Au2SiS3 (P-1, No. 2) by ML-r2SCAN → estimated bandgap energy 1.86 eV
Ti2TaSbSe (Cmcm) by ML-r2SCAN → estimated bandgap energy 0.00 eV
Pd2CuSb2 (C2/m, No. 12) by ML-r2SCAN → estimated bandgap energy 0.00 eV
RbNd(CO3)2 (Pmn21, No. 31) by ML-r2SCAN (remark: 4f levels left out) → estimated bandgap energy 5.08 eV
Mo2BeCoP2 (Pmc21, No. 26) by ML-r2SCAN → estimated bandgap energy 0.00 eV
HfTa3C2Se2 (Pm-3n, No. 223) by ML-r2SCAN → estimated bandgap energy 0.00 eV
Ba2GeSb2 (P21/c, No. 14) by ML-r²SCAN+rVV10 → estimated bandgap energy 0.49 eV
PdPtIn (P63/mmc, No. 194) by ML-r2SCAN → estimated bandgap energy 0.00 eV
Sc4Re3MoW4N16 (P31m, No. 157) by ML-r2SCAN → estimated bandgap energy 0.00 eV
KSmSe2 (R-3m, No. 166) by ML-r²SCAN+rVV10 (remark: 4f levels left out) → estimated bandgap energy 2.20 eV
ZrRe3N6 (P63/mcm, No. 193) by ML-r2SCAN → estimated bandgap energy 0.00 eV
Bi2(SeO3)3 (P21/c) by ML-r2SCAN → estimated bandgap energy 4.01 eV
Ti4C2SbAs (P-6m2) by ML-r2SCAN → estimated bandgap energy 0.00 eV
Zr4Si4NiAs4Pt3 (P4/nmm, No. 129) by ML-r2SCAN → estimated bandgap energy 0.00 eV
Y3Mg3TiAgZn (P-6) by ML-r2SCAN → estimated bandgap energy 0.00 eV
BaYCuTe2S (Cmcm, No. 63) by ML-r²SCAN+rVV10 → estimated bandgap energy 0.79 eV